Estimates for ideal, clean interfaces

compound, theory, remark, ideal work of separation [J/m2]
P42/n Nb3Si(100) on Cmcm Hf3AlN(021), ML-estimated r2SCAN+rVV10, -, 4
Cmcm TiSi2(010) on Pm-3m ScAl3(111), ML-estimated r2SCAN+rVV10, -, 2.8
Pm-3m MgPd(100) on Pm-3m RbAu(100), ML-estimated r2SCAN+rVV10, this method failed a lab check: work of separation, 1.5
YGa2 (10-11) on a PdCoO2 (01-12) substrate, ML-estimated r2SCAN+rVV10, -, 2.3
In (110) on a LaPb3 (100) substrate, ML-estimated r2SCAN+rVV10, -, 1.2
Fe (110) on a CoPt (101) substrate, ML-estimated r2SCAN+rVV10, -, 4.7
Pm-3m CuAu3(110) on Fm-3m Cu(110), ML-estimated r2SCAN+rVV10, -, 3.1
InS (100) on a tetragonal PbTiO3 (100) substrate, ML-estimated r2SCAN+rVV10, -, 0.6